At the ML-r2SCAN meta-GGA level, BaSnTeSe6 (space group P312) shows an electronic permittivity of 8.5.
At the ML-r2SCAN meta-GGA level, Pd2RhZnAl2 (space group Pmc21) shows a formation energy of -0.82 eV per atom.
According to ML-r2SCAN+U, a (100)-oriented surface of hafnium titanate (space group Cmmm) has a surface energy of 0.99 J/m².
According to ML-r2SCAN with HSE06 band edges, Mn substituting for Mg (Mn_Mg) in magnesium cyanamide (space group P63/mmc) (under the most favorable growth conditions for the defect) (remark: further charges may be stable) has a formation energy with Fermi level in mid gap of 0.98 eV.